Estimated by a model fitted to DFT

- cubic LaSb(100) on rhombohedral Ti2O3(11-20): ML-estimated r2SCAN+rVV10 interfacial work of separation 1.43 J/m^2
- Im-3m Nb(100) on Cmcm YGe(010): ML-estimated r2SCAN+rVV10 interfacial work of separation 2.93 J/m^2
- P63mc ZnO(0001)A on R-3m CdCl2(0001): ML-estimated r2SCAN+rVV10 interfacial work of separation 0.74 J/m^2
- bcc Mo(110) on orthorhombic Ru4Si3(001): ML-estimated r2SCAN+rVV10 interfacial work of separation 4.72 J/m^2
- Fm-3m K2Te(111) on Pnna SnWO4(010): ML-estimated r2SCAN+rVV10 interfacial work of separation 0.69 J/m^2
- Pm-3n Nb3Sn(111) on I41/a SrWO4(001): ML-estimated r2SCAN+rVV10 (remark: this method failed a lab check: work of separation) interfacial work of separation 1.5 J/m^2
- orthorhombic CuTe(001) on B2 YAg(110): ML-estimated r2SCAN+rVV10 interfacial work of separation 1.42 J/m^2
- α-Ga(111) on α-Al(111): ML-estimated r2SCAN+rVV10 interfacial work of separation 1.59 J/m^2
- orthorhombic perovskite SrRuO3(100) on cubic Laves phase NdPt2(110): ML-estimated r2SCAN+rVV10 interfacial work of separation 3.62 J/m^2
- hexagonal WN(10-10) on B2 TiTc(100): ML-estimated r2SCAN+rVV10 interfacial work of separation 3.32 J/m^2
- F-43m LuNiSb(110) on Fd-3m MgRh2O4(100): ML-estimated r2SCAN+rVV10 interfacial work of separation 3.58 J/m^2
- orthorhombic CsO(011) on rhombohedral RbHoSe2(10-11): ML-estimated r2SCAN+rVV10 interfacial work of separation 0.42 J/m^2
- I4/mmm TiGa3(112) on Pm-3m VRh3(100): ML-estimated r2SCAN+rVV10 interfacial work of separation 4.61 J/m^2
- Pm-3m Cu3Au(111) on R-3m PdCoO2(0001): ML-estimated r2SCAN+rVV10 interfacial work of separation 3.92 J/m^2
- cubic NbN(100) on tetragonal BaS3(100): ML-estimated r2SCAN+rVV10 (remark: this method failed a lab check: work of separation) interfacial work of separation 0.97 J/m^2
- cubic Sr3SnO(100) on rhombohedral Sb2Te2Se(0001): ML-estimated r2SCAN+rVV10 (remark: this method failed a lab check: work of separation) interfacial work of separation 1.11 J/m^2
- P63/mmc Ti2GaC(10-10) on Pnma PtSi(101): ML-estimated r2SCAN+rVV10 interfacial work of separation 2.12 J/m^2
- cubic Ir(111) on rhombohedral IrF3(10-14): ML-estimated r2SCAN+rVV10 (remark: this method failed a lab check: work of separation) interfacial work of separation 2.72 J/m^2
- fcc Co(111) on cubic NdSe(100): ML-estimated r2SCAN+rVV10 interfacial work of separation 2.15 J/m^2
- orthorhombic W2C(101) on cubic K2SnCl6(111): ML-estimated r2SCAN+rVV10 (remark: this method failed a lab check: work of separation) interfacial work of separation 1.75 J/m^2
- Fe(110)/zircon-structured YVO4(110) interface: ML-estimated r2SCAN+rVV10 (remark: this method failed a lab check: a work of adhesion's change between two substrates) interfacial work of separation 1.47 J/m^2
- orthorhombic PtGe(011) on defect chalcopyrite ZnAl2Se4(100): ML-estimated r2SCAN+rVV10 (remark: this method failed a lab check: work of separation) interfacial work of separation 0.46 J/m^2
- Fm-3m NaF(100) on P-43m Cu3TaSe4(110): ML-estimated r2SCAN+rVV10 interfacial work of separation 0.37 J/m^2
- Ti(0001)/monoclinic tungsten trioxide-structured WO3(−101) interface: ML-estimated r2SCAN+rVV10 (remark: this method failed a lab check: a work of adhesion's change between two substrates) interfacial work of separation 2.57 J/m^2